Estimates, from a fitted model

ML-estimated energy gap [eV]
InTe3Y = 1.03
orthorhombic K2PdS2 (Cmc21, No. 36) = 1.73
PS3Sb = 2.19
AlP0.92Sn0.08 = 2.05
La8Bi2S15 = 1.66
KCeCdSe3 = 2.28
Y4Se3O4 = 1.86
SrCaGaSiC = 0.73
Sr3Y6Te4O12 = 2.09
BSbTe4 = 0.57
CuPbO2 = 1.23
Hf2Br0.15S0.85N2 = 3.04
KLaSeS = 3.42
Ba3Ca2C2N6 = 2.99
Al3.4Ga0.6C3 = 2.32
ISnAs = 1.33